Estimated by a model fitted to DFT

ML-estimated HSE06 run on zircon, ZrSiO4, complex of Cu in place of one Zr atom and a vacant Si site finished: binding energy (positive if they attract) (Cu_Zr(0) + v_Si(0) → Cu_Zr–v_Si(0)) = 1.36 eV
ML-HSE06 run on silicon, nearest-neighbor pair of a N_i interstitial and Al replacing a Si atom finished: pair binding energy (Al_Si(-1) + N_i(+1) → Al_Si–N_i(0)) = 1.15 eV